{"compound": "rhombohedral ScAl₃Ga₂", "space_group": "R-3m", "method": "ML-r2SCAN", "interband ε2 (1 eV)": 63}
{"compound": "tetragonal Y₃Pd₂Sb", "space_group": "P4/mmm", "method": "ML-r2SCAN", "interband ε2 (1 eV)": 25.9}
{"compound": "monoclinic Ti₂Rh₃Ir₃", "space_group": "Pm", "method": "ML-r2SCAN", "interband ε2 (1 eV)": 35.6}
{"compound": "tetragonal U₃Al", "space_group": "I4/mcm", "method": "ML-r2SCAN", "interband ε2 (1 eV)": 76}
{"compound": "orthorhombic YNi₂Al₅", "space_group": "Immm", "method": "ML-r2SCAN", "interband ε2 (1 eV)": 25.1}
{"compound": "tetragonal Y₅NiGe₄", "space_group": "P4/mmm", "method": "ML-r2SCAN", "interband ε2 (1 eV)": 30.1}
{"compound": "orthorhombic LaCuAs₃Au₃", "space_group": "Imm2", "method": "ML-r2SCAN", "interband ε2 (1 eV)": 21.5}
{"compound": "tetragonal Sn₈Te₅S", "space_group": "I-4", "method": "ML-r²SCAN+rVV10", "interband ε2 (1 eV)": 35.5}
{"compound": "tetragonal TiRhBaZn", "space_group": "I-4m2", "method": "ML-r2SCAN", "interband ε2 (1 eV)": 28.3}
{"compound": "rhombohedral Ca₄MgIn₃", "space_group": "R-3m", "method": "ML-r2SCAN", "interband ε2 (1 eV)": 12.1}
{"compound": "Ca2MgNi9Zn2", "space_group": "Pmm2", "method": "ML-r2SCAN", "interband ε2 (1 eV)": 44.3}
{"compound": "monoclinic ZnRh₄Al₂", "space_group": "P2₁/m", "method": "ML-r2SCAN", "interband ε2 (1 eV)": 39.2}